Machine-learned estimates follow: all values approximate what the named method would give, and none is a calculation or measurement. Some random noise has been added.

ML-HSE06 puts the pair binding energy for Au occupying one La site as a nearest neighbour of Ga at a site normally held by Al in LaAlO3 (remark: all defects neutral) at 0.4 eV.
We report the ML-HSE06 pair stabilization energy (energy saved by combining two neutral defects into a neutral complex) for the Ti interstitial with Te at a site normally held by Ge as its nearest neighbour in Ge (Fd-3m) as 0.9 eV.
For the bulk-to-interface transfer energy (dopant energy at the best interface site minus that in the semiconductor) of La5Si3 on Si(001) with an interstitial Ag atom at the interface (remark: an idealized interface), ML-r2SCAN yields -2.03 eV.
The ML-r2SCAN+rVV10 data give the relaxed adhesion energy (work per area to split the interface, minimized over which surface keeps the impurity) for Au(111) on TaSi2(11-21) (C40 structure) with B at 0.19 monolayer coverage where the two meet (remark: this method has passed no lab check, and failed one on pairs that react) as about 2.4 J/m².
For B substituting for Y paired with the S-on-O substitution at nearest-neighbour distance in bixbyite Y2O3 (remark: all defects neutral), the ML-HSE06 binding energy is about 1.43 eV.
We report the ML-HSE06 defect-pair binding energy for the nearest-neighbour configuration of a single O interstitial and Cu at an interstitial site in hexagonal La2O3 (remark: all defects neutral) as 3.5 eV.
At the ML-HSE06 level, the pair dissociation energy (energy needed to split the neutral pair into isolated neutral defects) for substitutional Sb on the Ge site and Al at an interstitial site on neighbouring sites in quartz-type GeO2 is 1.97 eV.
Turning to a complex of Sb on the Se sublattice and the Ta_i defect at nearest-neighbour separation in bulk 2H-WSe2, the ML-HSE06 pair binding energy (energy of the isolated neutral defects minus that of the neutral pair) amounts to 1.9 eV.
For the solute segregation energy (energy with the dopant at its preferred interface site less that with it in the semiconductor) for a single Cr interstitial at the amorphous Y0.9Hf0.1O1.55/SiGe3(001) interface (remark: an idealized interface; a learned potential made the glass), the ML-r2SCAN value is -1.55 eV.
